Q: What does ML-r2SCAN+rVV10 with HSE06 band edges give for Pb(111) deposited on ZnF2(110) (rutile type)?
A: The n-type Schottky barrier is 0.63 eV.

Task: estimate the ML-r2SCAN+rVV10 with HSE06 band edges result for Cd(0001) on ZnGa2O4(001) (spinel structure).
Answer: n-type Schottky barrier 0.75 eV

Q: What does ML-r2SCAN+rVV10 with HSE06 band edges give for Mg(0001) deposited on SiC(11−20) (4H structure)?
A: The n-type Schottky barrier is 1.48 eV.

Q: What does ML-r2SCAN+rVV10 with HSE06 band edges give for Pd(001) deposited on HfO2(100) (polar orthorhombic hafnia structure)?
A: The n-type Schottky barrier is 2.47 eV.

Q: What does ML-r2SCAN+rVV10 with HSE06 band edges give for Sn(100) deposited on LaPO4(001) (monazite type)?
A: The n-type Schottky barrier is 3.18 eV.

Q: What does ML-r2SCAN+rVV10 with HSE06 band edges give for Cr(110) deposited on LaScO3(100) (orthorhombic perovskite type)?
A: The n-type Schottky barrier is 1.45 eV.

Task: estimate the ML-r2SCAN+rVV10 with HSE06 band edges result for Re(0001) on KCl(001) (rock salt structure).
Answer: n-type Schottky barrier 2.78 eV

Task: estimate the ML-r2SCAN+rVV10 with HSE06 band edges result for Rh(111) on SiC(110) (zinc blende structure).
Answer: n-type Schottky barrier 0.90 eV

Task: estimate the ML-r2SCAN+rVV10 with HSE06 band edges result for Cu3Au(111) deposited on YF3(111) (β-YF3 type).
Answer: n-type Schottky barrier 4.40 eV

Q: What does ML-r2SCAN+rVV10 with HSE06 band edges give for Co(0001) deposited on PbO(001) (litharge type)?
A: The n-type Schottky barrier is 0.64 eV.

Q: What does ML-r2SCAN+rVV10 with HSE06 band edges give for Ag(001) on SrF2(110) (fluorite structure)?
A: The n-type Schottky barrier is 4.03 eV.

Q: What does ML-r2SCAN+rVV10 with HSE06 band edges give for Ag(111) deposited on CaTiO3(001) (orthorhombic perovskite type)?
A: The n-type Schottky barrier is 0.37 eV.

Task: estimate the ML-r2SCAN+rVV10 with HSE06 band edges result for Pt(001) deposited on LiTaO3(11−20) (lithium niobate type).
Answer: n-type Schottky barrier 2.04 eV

Task: estimate the ML-r2SCAN+rVV10 with HSE06 band edges result for Pd(001) deposited on KCl(001) (rock salt type).
Answer: n-type Schottky barrier 2.82 eV

Task: estimate the ML-r2SCAN+rVV10 with HSE06 band edges result for Zn(0001) on GaN(11−20) (wurtzite structure).
Answer: n-type Schottky barrier 1.09 eV

Task: estimate the ML-r2SCAN+rVV10 with HSE06 band edges result for Sb(0001) on Sr-ended SrHfO3(010) (orthorhombic perovskite structure).
Answer: n-type Schottky barrier 3.81 eV